Machine-learning estimates, not calculations

| crystal | functional | remark | work of separation W_sep [J m⁻²] |
|---|---|---|---|
| Ta2GaC(0001) (P63/mmc) on NdTe(100) (Fm-3m) | surrogate r2SCAN+rVV10 | - | 2.17 |
| TaN-ended TaN(0001) (ε-TaN structure) covered by Os(0001) | surrogate r2SCAN+rVV10 | this method has passed no lab check, and failed one on pairs that react | 3.46 |